These calculated values have been blurred a little, so none is exact

When the nearest-neighbour configuration of one O atom in an interstitial position and Al substituting for Si in 4H-SiC (space group P63mc) is calculated with approximate HSE06, the thermodynamic 0/-1 level above the valence band is 0.97 eV. When a single Al vacancy and Si substituting for Al on neighbouring sites in zinc-blende AlAs is calculated with approximate HSE06 (remark: Si_Al–v_Al can rearrange into a lower defect; v_Al can rearrange into a lower defect), the fixed-charge binding energy (q = -2) is 0.82 eV. When a complex of a S atom occupying a P site and a Si atom occupying an In site in ZB InP is calculated with approximate HSE06 (remark: at or just beyond a band edge in HSE06), the transition level below conduction band (+1/0) is -0.88 eV. We ran approximate HSE06 on a Te atom occupying a Si site paired with a Te atom occupying a Si site in diamond cubic Si and found that its fixed-charge binding energy for Te_Si(0) + Te_Si(+1) → Te_Si–Te_Si(+1) is 0.94 eV.